According to ML-r2SCAN, K2Zn2PdO4 in Pbam (at 300 K) has a kL (no isotope scattering) of 3.13 W m⁻¹ K⁻¹.
According to ML-r2SCAN, KSmSe2 in R-3m has an average LTC at room temperature excluding isotope scattering, from r2SCAN Boltzmann transport calculations of 3.8 W m⁻¹ K⁻¹.
At the ML-r2SCAN+rVV10 level, orthorhombic rubidium lithium zirconium telluride (RbLiZrTe3) in Cmc21 (temperature: 300) shows an average LTC at room temperature excluding isotope scattering, from r2SCAN Boltzmann transport calculations of 0.97 W m⁻¹ K⁻¹.
According to ML-r2SCAN, PrScO3 in Pnma (at 300 K) has a kL (no isotope scattering) of 5.5 W m⁻¹ K⁻¹.
According to ML-r2SCAN, monoclinic AlMgN3Si in Cc has an average LTC at room temperature excluding isotope scattering, from r2SCAN Boltzmann transport calculations of 73 W m⁻¹ K⁻¹.
At the ML-r2SCAN level, LiCd2AlSe4 in I-42m shows an average LTC at room temperature excluding isotope scattering, from r2SCAN Boltzmann transport calculations of 5.0 W m⁻¹ K⁻¹.
At the ML-r2SCAN+U level, trigonal thallium nickel sodium fluoride (TlNiNaF6) in P-31c (at 300 K) shows a kL (no isotope scattering) of 2.29 W m⁻¹ K⁻¹.
At the ML-r2SCAN+rVV10 level, orthorhombic thallium cadmium telluride (Tl2CdTe2) in Ibam shows an average LTC at room temperature excluding isotope scattering, from r2SCAN Boltzmann transport calculations of 0.42 W m⁻¹ K⁻¹.
According to ML-r2SCAN+rVV10, rhombohedral rubidium potassium copper arsenide (RbK2Cu3As2) in R-3m (temperature: 300) has an average LTC at room temperature excluding isotope scattering, from r2SCAN Boltzmann transport calculations of 1.07 W m⁻¹ K⁻¹.
At the ML-r2SCAN level, BaIn2O4 in Fd-3m (at 300 K) shows a kL (no isotope scattering) of 6.1 W m⁻¹ K⁻¹.
At the ML-r2SCAN level, monoclinic barium lanthanum oxide (Ba2La2O5) in C2/m shows an average LTC at room temperature excluding isotope scattering, from r2SCAN Boltzmann transport calculations of 3.09 W m⁻¹ K⁻¹.
According to ML-r2SCAN+U, monoclinic sodium copper manganese oxide (Na2CuMnO4) in P2/m (at 300 K) has a kL (no isotope scattering) of 10.7 W m⁻¹ K⁻¹.
According to ML-r2SCAN+rVV10, monoclinic cesium scandium telluride (CsSc5Te8) in C2/m (at 300 K) has a kL (no isotope scattering) of 1.16 W m⁻¹ K⁻¹.
According to ML-r2SCAN, orthorhombic cesium sodium titanium oxide (Cs4Na2Ti2O7) in C2221 (temperature: 300) has an average LTC at room temperature excluding isotope scattering, from r2SCAN Boltzmann transport calculations of 0.77 W m⁻¹ K⁻¹.
At the ML-r2SCAN level, monoclinic tin titanium oxide (SnTi2O6) in C2/m shows an average LTC at room temperature excluding isotope scattering, from r2SCAN Boltzmann transport calculations of 9.1 W m⁻¹ K⁻¹.
According to ML-r2SCAN, triclinic I2KO8V in P-1 (at 300 K) has a kL (no isotope scattering) of 1.10 W m⁻¹ K⁻¹.
According to ML-r2SCAN, orthorhombic titanium tin molybdenum oxide (Ti4Sn11MoO32) in Fmmm (temperature: 300) has an average LTC at room temperature excluding isotope scattering, from r2SCAN Boltzmann transport calculations of 21.0 W m⁻¹ K⁻¹.
According to ML-r2SCAN, Cd2ZrO4 in P4322 has an average LTC at room temperature excluding isotope scattering, from r2SCAN Boltzmann transport calculations of 5.1 W m⁻¹ K⁻¹.
At the ML-r2SCAN level, orthorhombic barium nickel palladium oxide (Ba2NiPd3O6) in Fmmm (at 300 K) shows a kL (no isotope scattering) of 2.73 W m⁻¹ K⁻¹.
At the ML-r2SCAN level, monoclinic AsBa2OPZn2 in Cm (at 300 K) shows a kL (no isotope scattering) of 2.58 W m⁻¹ K⁻¹.
According to ML-r2SCAN, trigonal silver gallium aluminum oxide (Ag2GaAlO4) in P-3m1 (at 300 K) has a kL (no isotope scattering) of 29.3 W m⁻¹ K⁻¹.
According to ML-r2SCAN, Li3GaO4 in P-1 (temperature: 300) has an average LTC at room temperature excluding isotope scattering, from r2SCAN Boltzmann transport calculations of 5.3 W m⁻¹ K⁻¹.
According to ML-r2SCAN+U, monoclinic silver nickel cobalt fluoride (AgNiCoF6) in C2/c (at 300 K) has a kL (no isotope scattering) of 1.92 W m⁻¹ K⁻¹.
At the ML-r2SCAN level, tetragonal O6Ru2Si in P41 (temperature: 300) shows an average LTC at room temperature excluding isotope scattering, from r2SCAN Boltzmann transport calculations of 20.8 W m⁻¹ K⁻¹.
According to ML-r2SCAN, orthorhombic holmium bismuth sulfide (HoBiS3) in Pnma (at 300 K) has a kL (no isotope scattering) of 1.81 W m⁻¹ K⁻¹.
According to ML-r2SCAN, monoclinic MgTeO4·H2O in C2/c (at 300 K) has a kL (no isotope scattering) of 6.0 W m⁻¹ K⁻¹.
At the ML-r2SCAN+U level, orthorhombic calcium iron selenide (Ca5FeSe6) in Pbca (at 300 K) shows a kL (no isotope scattering) of 2.96 W m⁻¹ K⁻¹.
According to ML-r2SCAN, Ba2ZnMnO2S2 in P3m1 (at 300 K) has a kL (no isotope scattering) of 3.7 W m⁻¹ K⁻¹.
According to ML-r2SCAN, monoclinic Ba3Li2O30Os2Sr21 in Cc has an average LTC at room temperature excluding isotope scattering, from r2SCAN Boltzmann transport calculations of 2.04 W m⁻¹ K⁻¹.
At the ML-r2SCAN+rVV10 level, tetragonal magnesium cadmium zinc selenide (MgCd2ZnSe4) in I-4 shows an average LTC at room temperature excluding isotope scattering, from r2SCAN Boltzmann transport calculations of 5.3 W m⁻¹ K⁻¹.
At the ML-r2SCAN level, Cu2Ti6O13 in C2/m (at 300 K) shows a kL (no isotope scattering) of 2.38 W m⁻¹ K⁻¹.
According to ML-r2SCAN, triclinic Ca2MoN5Sb in P1 (at 300 K) has a kL (no isotope scattering) of 4.0 W m⁻¹ K⁻¹.